Surrogate-model predictions

When the nearest-neighbour pair of a single Cr interstitial and La substituting for Al in alpha-Al2O3 is calculated with ML-predicted HSE06, the E_B (neutral) is 0.42 eV.
We ran ML-estimated HSE06 on the Zr-on-Si substitution directly beside the Zr-on-Si substitution in hafnon, HfSiO4 (remark: shallow levels aren't counted) and found that its +2/+1 thermodynamic level (from VBM) is 0.07 eV.
When Se on the Te sublattice adjacent to the H interstitial in zinc-blende ZnTe is calculated with ML-predicted HSE06 (remark: shallow levels aren't counted), the location of ε(+1/-1) above the valence band edge is 1.17 eV.
When the interstitial W atom in charge state +4 in bixbyite In2O3 is calculated with ML-HSE06, the hopping barrier for long-range diffusion is 1.89 eV.
We ran estimated HSE06 on the Br_O-Fe_La pair in hexagonal La2O3 (P-3m1) (remark: shallow levels aren't counted) and found that its -3/-4 level, VBM-referenced is 5.06 eV.
When the Zr vacancy next to a Fe atom at an interstitial site in Hf0.5Zr0.5O2 in hafnia's polar orthorhombic form, with Hf and Zr in alternate (001) planes is calculated with surrogate HSE06, the binding energy (attraction positive) for v_Zr(-2) + Fe_i(+3) → v_Zr–Fe_i(+1) is 4.12 eV.
When substitutional strontium on the lanthanum sublattice next to a chromium interstitial in rhombohedral LaAlO3 is calculated with ML-predicted HSE06, the complex binding energy for total charge +3 is 0.94 eV.
When Bi on C's site next to Cl on C's site in 3C-SiC (F-43m) is calculated with ML-HSE06, the binding energy of the +1 complex is 0.34 eV.
When gold incorporated on the germanium sublattice complexed with vanadium incorporated on the germanium sublattice in zinc-blende Si0.5Ge0.5 (F-43m) (ordered mixed crystal) is calculated with ML-predicted HSE06 hybrid DFT (remark: shallow levels aren't counted), the (-/2-) level relative to the valence band maximum is 0.77 eV.
When a complex of substitutional Re on the Zn sublattice and Ti at a Zn site in zinc-blende ZnSe (F-43m) is calculated with ML-predicted HSE06, the fixed-charge binding energy for Re_Zn(+1) + Ti_Zn(0) → Re_Zn–Ti_Zn(+1) is 0.32 eV.
When Sr on Si moving with a neighbouring V_Si in NiSi2 (Fm-3m) (fluorite-type) is calculated with ML-r2SCAN, the migration energy is 2.06 eV.
When a nearest-neighbor pair of a Mn_i interstitial and a H interstitial in monoclinic HfO2 (P21/c) is calculated with ML-estimated HSE06 (remark: shallow levels aren't counted), the ε(-1/-2) − E_V is 4.83 eV.
When a defect pair of a vanadium interstitial and substitutional Ca on the Si site in alpha-quartz silicon dioxide is calculated with ML-predicted HSE06, the E_bind for Fermi energy at mid-gap (energy released on pairing) is 3.07 eV.
When Y at a site normally held by Al with an extra O atom between lattice sites as its nearest neighbour in 2H-AlN is calculated with estimated HSE06 (remark: shallow levels aren't counted), the distance of the +1/0 level below the conduction band is 5.13 eV.
When a nearest-neighbor pair of a F atom at an interstitial site and substitutional As on the Ga sublattice in zinc-blende GaAs is calculated with ML-predicted HSE06, the binding energy (positive if they attract) (between neutral defects) is 1.23 eV.
We ran ML-estimated HSE06 on C on Ti's site next to K on Ti's site in anatase TiO2 and found that its E_B (neutral) is -0.54 eV.
When mobile interstitial P carrying total charge +1 in CdTe (zinc-blende) is calculated with surrogate r2SCAN, the hopping barrier for long-range diffusion is 0.59 eV.
We ran surrogate HSE06 on a single Sc atom replacing C and Be occupying one C site on neighbouring sites in C (Fd-3m) (remark: shallow levels aren't counted) and found that its thermodynamic charge transition level (0/-1) from the valence band is 2.47 eV.
When one Hf atom in place of a host Zr atom with one Sn atom in place of a host Zr atom as its nearest neighbour in monoclinic ZrO2 is calculated with ML-predicted HSE06 (remark: shallow levels aren't counted), the transition level for 0/-2 relative to the VBM is 4.18 eV.
When Nb on Y's site next to Se on O's site in bixbyite Y2O3 is calculated with surrogate HSE06, the binding energy of the pair in charge state -1 is 0.93 eV.
When a complex of a C interstitial and a Cr atom at an interstitial site in diamond cubic Si is calculated with ML-estimated HSE06, the E_B (neutral) is 2.21 eV.
We ran surrogate HSE06 on Cd on Ga's site next to Y on Ga's site in wurtzite GaN and found that its energy released by the reaction Cd_Ga(+1) + Y_Ga(0) → Cd_Ga–Y_Ga(+1) is 0.05 eV.
We ran ML-HSE06 on a complex of Na substituting for Ga and S substituting for P in cubic GaP and found that its binding energy (positive if they attract) (Fermi level at the valence band's top) is 0.8 eV.
When Nb on Sn's site next to interstitial Co in litharge-type SnO is calculated with ML-HSE06, the pair binding energy (Nb_Sn(+1) + Co_i(+1) → Nb_Sn–Co_i(+2)) is -0.19 eV.
We ran estimated HSE06 on the first-neighbour pair formed by an extra Co atom between lattice sites and the Ta-on-Zn substitution in wurtzite ZnO and found that its stabilization energy of the pair in Ta_Zn(+1) + Co_i(+1) → Ta_Zn–Co_i(+2) is -0.52 eV.
We ran ML-HSE06 on a complex of Zn in place of one B atom and a Fe interstitial in BN (F-43m) (remark: shallow levels aren't counted) and found that its charge transition level (+1/0) below the conduction band minimum is 3.31 eV.
When a complex of Si substituting for O and interstitial Na in monoclinic Ga2O3 is calculated with estimated HSE06 (remark: shallow levels aren't counted), the +3/+1 ionization level above the VBM is 2.1 eV.
We ran ML-predicted HSE06 on the nearest-neighbour configuration of substitutional Fe on the Ti site and one I atom in place of a host O atom in tetragonal SrTiO3 and found that its binding energy, neutral complex from neutral partners is 2.85 eV.
We ran estimated HSE06 on lanthanum on the zirconium site beside substitutional chlorine on the oxygen sublattice in zircon, ZrSiO4 (remark: shallow levels aren't counted) and found that its transition level above valence band (+2/+1) is 0.04 eV.
We ran estimated HSE06 on a Cr interstitial beside Zr in place of one Ga atom in crystalline InGaZnO4, with Ga and Zn ordered in rows (remark: shallow levels aren't counted) and found that its thermodynamic +4/+3 level above the valence band is 0.84 eV.
We ran surrogate HSE06 on a single O interstitial as a nearest neighbour of the Zr-on-Al substitution in zinc-blende AlAs (F-43m) and found that its binding energy, neutral complex from neutral partners is 0.37 eV.
We ran estimated HSE06 on the 1NN complex of the Al_Mg substitutional defect with an interstitial Cl atom in rock-salt MgO and found that its binding energy evaluated at mid-gap is 0.26 eV.